These calculated values have been blurred a little, so none is exact.

At the approximate HSE06 + SOC level, the hole barrier from the first layer into the second for InGaP (In content 68.75%)/In$_{0.0625}$Al$_{0.375}$Ga$_{0.5625}$P on a (001) GaAs substrate is 0.12 eV.
System: the chlorine interstitial defect at the interface formed by Si$_{0.5}$Ge$_{0.5}$ on the (001) face of silicon (sheet concentration of 0.84×10¹⁴ atoms/cm²) (remark: the alloy is an ordered stand-in); functional: approximate DFT-r2SCAN; segregation energy (from the interior of Si0.5Ge0.5): 0.0 eV.
Checked the approximate r2SCAN (VASP, relaxed) segregation energy from the bulk for Sn for Si in plane 4 (site 6, with 4 Si as neighbours) at a contact of amorphous Ti0.50Si0.50 on Si, wide sample 6 and got about 0.0 eV.
Based on approximate DFT-HSE06, the binding energy (positive if they attract) (Hf_La(+1) + H_i(-1) → Hf_La–H_i(0)) for the H interstitial paired with Hf on the La site in hexagonal La$_2$O$_3$ (P$\bar{3}$m1) is estimated at 0.31 eV.
The short answer is that the approximate DFT-r2SCAN migration barrier (along [0 0 1]) for In interstitial migration in zircon-type ZrSiO$_4$ (I4$_1$/amd, +1 charge state) is 0.76 eV.
The entry for Cl migration by the interstitial mechanism in BeO (P63mc, wurtzite, charge +1) records the approximate DFT-r2SCAN migration barrier (within the (0 0 1) plane) as 2.18 eV.
Modelling sample 3 of the contact of amorphous Ni$_{0.50}$Si$_{0.50}$ on silicon with Si replaced by Sn at plane 3, site 1 (4 Si neighbours) with approximate HSE06 (VASP, unrelaxed), one finds that the segregation energy from the bulk is about 0.08 eV.
The short answer is that the approximate DFT-r2SCAN upper bound on the migration barrier (within the (1 0 0) plane) for Cu interstitial migration in orthorhombic Si$_2$N$_2$O (Cmc2$_1$, neutral, unpaired electrons: 1) is 3.25 eV.
